# Learned estimates of DFT results for materials that may not exist (not simulated directly)

Task: estimate the ML-r2SCAN+rVV10 result for hexagonal barium palladium phosphide Ba3Pd2P3 in #180.
Answer: rigidity modulus 29.9 GPa

Task: estimate the ML-r2SCAN result for cubic TiMn3Ni24Ge5W31 in #221.
Answer: rigidity modulus 121 GPa

Task: estimate the ML-r2SCAN+rVV10 result for monoclinic potassium iridium oxide K8IrO2 (001) in #12.
Answer: γ_surf 0.12 J m-2

Task: estimate the ML-r2SCAN result for monoclinic cesium bismuth tungsten oxide Cs5BiW4O16 in #15.
Answer: CBM effective mass 4.9 m_e